* a-HfO2 with a RuSc overlayer, with 7 interfacial O atoms per nm²: ML-r2SCAN (remark: a learned potential made the glass) unrelaxed Wad 3.84 J m⁻²
* a-Al2O3 with a Hf3Mo overlayer, with 4.5 interfacial O atoms per nm²: ML-r2SCAN (remark: a learned potential made the glass) unrelaxed Wad 2.96 J m⁻²
* a-HfO2 with a crystalline Ir3Sc overlayer: ML-r2SCAN (remark: a learned potential made the glass) unrelaxed Wad 3.55 J m⁻²
* a-SiO2 with an Al3Ru overlayer: ML-r2SCAN (remark: a learned potential made the glass) unrelaxed Wad 0.79 J m⁻²
* a-ZrO2 with a crystalline Ti3MoC4 overlayer: ML-r2SCAN (remark: a learned potential made the glass) unrelaxed Wad 1.53 J m⁻²
* a-Al2O3 with a Tc3Pt overlayer: ML-r2SCAN (remark: a learned potential made the glass) unrelaxed Wad 1.87 J m⁻²
* a-SiO2 with a largely disordered Al overlayer: ML-r2SCAN (remark: a learned potential made the glass) unrelaxed Wad 0.96 J m⁻²
* a-Al2O3 with a largely disordered Tc3Ru overlayer, with 7 interfacial O atoms per nm²: ML-r2SCAN (remark: a learned potential made the glass) unrelaxed Wad 1.84 J m⁻²
* a-SiO2 with an Au3Co overlayer: ML-r2SCAN (remark: a learned potential made the glass) unrelaxed Wad 0.11 J m⁻²
* a-ZrO2 with a crystalline W3Al overlayer: ML-r2SCAN (remark: a learned potential made the glass) unrelaxed Wad 3.10 J m⁻²
* Pt3Cr on amorphous ZrO2: ML-r2SCAN (remark: a learned potential made the glass) unrelaxed Wad 2.10 J m⁻²
* W3Cu on amorphous SiO2: ML-r2SCAN (remark: a learned potential made the glass) unrelaxed Wad 1.26 J m⁻²
* a-Al2O3 with a crystalline Ni3Ti overlayer: ML-r2SCAN (remark: a learned potential made the glass) unrelaxed Wad 2.98 J m⁻²
* a-Al2O3 with a largely disordered TaY overlayer: ML-r2SCAN (remark: a learned potential made the glass) unrelaxed Wad 4.37 J m⁻²
* Mo3W on amorphous Al2O3: ML-r2SCAN (remark: a learned potential made the glass) unrelaxed Wad 2.32 J m⁻²
* a-SiO2 with an IrMg overlayer: ML-r2SCAN (remark: a learned potential made the glass) unrelaxed Wad 1.46 J m⁻²
* a-ZrO2 with a crystalline HfAl overlayer, with 4.5 interfacial O atoms per nm²: ML-r2SCAN (remark: a learned potential made the glass) unrelaxed Wad 3.61 J m⁻²
* GaHf on amorphous ZrO2: ML-r2SCAN (remark: a learned potential made the glass) unrelaxed Wad 2.77 J m⁻²
* a-ZrO2 with a CoIr overlayer, with 2 interfacial O atoms per nm²: ML-r2SCAN (remark: a learned potential made the glass) unrelaxed Wad 2.29 J m⁻²
* largely disordered Tc3Sr on amorphous Al2O3: ML-r2SCAN (remark: a learned potential made the glass) unrelaxed Wad 3.18 J m⁻²
* a-ZrO2 with a largely disordered W overlayer: ML-r2SCAN (remark: a learned potential made the glass) unrelaxed Wad 3.24 J m⁻²
* a-HfO2 with a W3Pb overlayer, with 2 interfacial O atoms per nm²: ML-r2SCAN (remark: a learned potential made the glass) unrelaxed Wad 1.52 J m⁻²
* a-HfSiO4 with a crystalline V overlayer: ML-r2SCAN (remark: a learned potential made the glass) unrelaxed Wad 2.82 J m⁻²
* crystalline Re on amorphous HfSiO4: ML-r2SCAN (remark: a learned potential made the glass) unrelaxed Wad 1.24 J m⁻²